Surrogate-model predictions

## cubic lanthanum nitride (100)/orthorhombic Gd<sub>3</sub>NbO<sub>7</sub>(010) stack
estimated r2SCAN+rVV10 results
work of separation W<sub>sep</sub>: 0.9 J/m2

## Cmmm Ta5B6(010) on I4/mcm Zr2Si(001)
estimated r2SCAN+rVV10 results
work of separation W<sub>sep</sub>: 4.7 J/m2

## orthorhombic Pt<sub>2</sub>Ge<sub>3</sub>(100)/rhombohedral HgIn(10-14) stack
estimated r2SCAN+rVV10 results
work of separation W<sub>sep</sub>: 2.1 J/m2

## P63/mcm Zr5Si3(0001) on P63/mmc Ti2InN(0001)
estimated r2SCAN+rVV10 results
work of separation W<sub>sep</sub>: 4.1 J/m2

## P-3m1 ZrTe2(0001) on Pnma Ir2Si(001)
estimated r2SCAN+rVV10 results
work of separation W<sub>sep</sub>: 1 J/m2

## cubic nickel monoaluminide (110)/cubic strontium titanate (100) stack
estimated r2SCAN+rVV10 results
remark: this method failed a lab check: work of separation
work of separation W<sub>sep</sub>: 1.4 J/m2

## tetragonal niobium phosphide (001)/cubic ZrRu(100) stack
estimated r2SCAN+rVV10 results
work of separation W<sub>sep</sub>: 5.9 J/m2

## hexagonal tungsten carbide (11-20)/hexagonal terbium(0001) stack
estimated r2SCAN+rVV10 results
work of separation W<sub>sep</sub>: 4.2 J/m2

## CsCl-type TiRe(110)/α-SrTa<sub>2</sub>O<sub>6</sub>(001) stack
estimated r2SCAN+rVV10 results
remark: this method failed a lab check: work of separation
work of separation W<sub>sep</sub>: 2.1 J/m2

## calcium(001) in contact with dimolybdenum nitride (001)
estimated r2SCAN+rVV10 results
remark: this method has passed no lab check, and failed one on pairs that react
work of separation W<sub>sep</sub>: 1.8 J/m2

## Fm-3m Co2MnGa(110) on Im-3m Cr(110)
estimated r2SCAN+rVV10 results
work of separation W<sub>sep</sub>: 4.9 J/m2

## hexagonal close-packed lutetium(0001)/cubic neodymium hexaboride (111) stack
estimated r2SCAN+rVV10 results
work of separation W<sub>sep</sub>: 2.9 J/m2